{"compound": "MnCo2B", "space_group": "Immm", "method": "ML-DFT (r2SCAN)", "reflectivity (633 nm) [%]": 55}
{"compound": "K4Ta7Mo21N35", "space_group": "Cmmm", "method": "ML-DFT (r2SCAN)", "reflectivity (633 nm) [%]": 43}